Task: estimate the ML-HSE06 with spin–orbit coupling result for the Zn0.75Cd0.1875Mg0.0625S0.125Se0.875/GaP heterojunction on a (110) ZnSe substrate (remark: this method failed a lab check).
Answer: hole barrier from the first layer into the second -0.60 eV

Q: What does ML-HSE06 with spin–orbit coupling give for the In0.8125Al0.125Ga0.0625As/AlAsSb (Sb content 93.75%) heterojunction on a (001) In0.0625Al0.9375Sb substrate (remark: this method failed a lab check)?
A: The hole barrier from the first layer into the second is -0.08 eV.

Q: What does ML-HSE06 with spin–orbit coupling give for the AlGaAs (Al content 43.75%)/InAs heterojunction on a (001) Si0.5Ge0.5 substrate (remark: this method failed a lab check)?
A: The hole barrier from the first layer into the second is -0.57 eV.

Q: What does ML-HSE06 with spin–orbit coupling give for the Hg0.0625Cd0.0625Mg0.875S/GeSn (Sn content 3.125%) heterojunction on a (110) GaAs0.5P0.5 substrate (remark: this method failed a lab check)?
A: The hole barrier from the first layer into the second is -2.49 eV.

Task: estimate the ML-HSE06 with spin–orbit coupling result for the Ge/Hg0.0625Zn0.9375Se0.9375Te0.0625 heterojunction on a (001) Zn0.375Mg0.625S substrate (remark: this method failed a lab check).
Answer: hole barrier from the first layer into the second 1.29 eV

Task: estimate the ML-HSE06 with spin–orbit coupling result for the AlGaAs (Al content 31.25%)/AlGaAs (Al content 87.5%) heterojunction on a (001) GaAs substrate (remark: this method failed a lab check).
Answer: hole barrier from the first layer into the second 0.33 eV

Task: estimate the ML-HSE06 with spin–orbit coupling result for the InGaAs (In content 81.25%)/In0.375Al0.25Ga0.375As heterojunction on a (001) In0.625Ga0.375As substrate (remark: this method failed a lab check).
Answer: hole barrier from the first layer into the second 0.11 eV

Task: estimate the ML-HSE06 with spin–orbit coupling result for the AlPSb (Sb content 31.25%)/AlGaAs (Al content 62.5%) heterojunction on a (001) GaAs0.25P0.75 substrate (remark: this method failed a lab check).
Answer: hole barrier from the first layer into the second 0.23 eV

Task: estimate the ML-HSE06 with spin–orbit coupling result for CdSe/In0.3125Ga0.6875As on GaAs(001) (remark: this method failed a lab check).
Answer: hole barrier from the first layer into the second -0.70 eV

Q: What does ML-HSE06 with spin–orbit coupling give for the SiGe (Ge content 87.5%)/Ge heterojunction on a (001) In0.25Ga0.75As substrate (remark: this method failed a lab check)?
A: The hole barrier from the first layer into the second is -0.06 eV.

Q: What does ML-HSE06 with spin–orbit coupling give for the Ge/SiGe (Ge content 50%) heterojunction on a (110) GaAs substrate (remark: this method failed a lab check)?
A: The hole barrier from the first layer into the second is 0.33 eV.

Task: estimate the ML-HSE06 with spin–orbit coupling result for Zn0.25Cd0.75S0.5Te0.5/Al0.875Ga0.125Sb on GaSb(001) (remark: this method failed a lab check).
Answer: hole barrier from the first layer into the second -0.85 eV